# Approximate values from a learned model (not simulated directly)

NaO8 (P2/m, no. 10) by ML-r2SCAN+rVV10 -> bulk modulus K 19 GPa
Zr2CuCoSb2 (zirconium copper cobalt antimonide) (R3m, no. 160) by ML-r2SCAN (remark: without LO-TO splitting) -> ω_max(Γ) 242 1/cm